| compound | theory | remark | Vth change [V] |
|---|---|---|---|
| amorphous SiO2/HfO2 with a mixed-oxide dipole layer (75% Ba, 25% U) | ML-r2SCAN meta-GGA | a learned potential made the glass; this method failed a lab check; the HfO2 is largely crystalline | -0.906 |